Surrogate-model predictions for possibly hypothetical materials (not first-principles results)

In0.8125Al0.1875As0.6875P0.3125/In0.25Al0.6875Ga0.0625As on InP(001)
functional: ML-HSE06 with spin–orbit coupling
remark: this method failed a lab check
valence band discontinuity ΔEv (positive if higher in In0.8125Al0.1875As0.6875P0.3125): 0.10 eV